Surrogate-model predictions

cubic rubidium hexachlorostannate (111) grown on orthorhombic Sr2PdO3(001) was studied in ML-predicted r2SCAN+rVV10, where its work of separation W_sep equals 0.42 J/m2. tetragonal Ca4Bi2O(001) grown on orthorhombic tin sesquisulfide (001) was studied in ML-predicted r2SCAN+rVV10, where its work of separation W_sep equals 0.55 J/m2.